Please note that all values here are machine-learned estimates of the indicated method's results, not actual calculations or measurements. Some random noise has been added.

In the case of the $\mathrm{C_{i}}$–$\mathrm{Ni_{i}}$ center in h-BN, the complex binding energy (neutral pair from neutral constituents, isolated defects minus complex) from ML-estimated hybrid DFT (HSE06) is about 4.4 eV.
At the ML-estimated hybrid DFT (HSE06) level, the binding energy (positive if they attract) (between neutral defects) for Ca on Zr's site next to interstitial Zr in monoclinic ZrO2 (P21/c) is 6.95 eV.
The pair binding energy (positive means attraction) for neutral pair from neutral constituents for a S–Li defect pair (S_i–Li_Al) in alpha-Al2O3 (R-3c), according to ML-estimated hybrid DFT (HSE06), is 4.0 eV.
The ML-estimated hybrid DFT (HSE06) value of the pair binding energy (neutral charge states, negative if unbound) for the Mo monovacancy adjacent to an adsorbed Pt atom in molybdenum ditelluride monolayer is 3.74 eV.
ML-estimated hybrid DFT (HSE06) pair binding energy (positive = bound) for neutral pair from neutral constituents for In on Sc's site next to interstitial Mo in cubic Sc2O3 (Ia-3): about 0.4 eV.
For the binding energy (positive if they attract) (between neutral defects) of the complex formed by a Nb interstitial defect and As replacing O (Nb(i)–As(O)) in C-type O3Y2, ML-estimated hybrid DFT (HSE06) yields about 4.35 eV.
The binding energy (positive means attraction) for neutral pair from neutral constituents that ML-estimated hybrid DFT (HSE06) assigns to Zr in an interstitial position next to Ni in an interstitial position in sinoite (disilicon dinitride oxide) is about 1.8 eV.
As for N substituting for O complexed with the Mo interstitial in C-type yttrium oxide, the association energy for neutral pair from neutral constituents (positive = bound) with ML-estimated hybrid DFT (HSE06) comes out at about 4.6 eV.
Result for C at a site normally held by Te paired with the Hf adatom at nearest-neighbour distance in molybdenum ditelluride monolayer, ML-estimated hybrid DFT (HSE06) level, neutral-pair binding energy (positive when the pair is more stable than its separate neutral parts): 1.0 eV.
In ML-estimated hybrid DFT (HSE06), the E_bind (neutral pair from neutral constituents, isolated defects minus complex) associated with the P_Si–Zr_Si complex in hafnium silicate (I41/amd) is about 0.92 eV.
The ML-estimated hybrid DFT (HSE06) result for the binding energy of the complex (isolated defects minus complex) for neutral pair from neutral constituents of a complex of the oxygen vacancy and a bismuth-for-scandium substitution (V_O–Bi_Sc) in C-type scandium oxide is 1.3 eV.
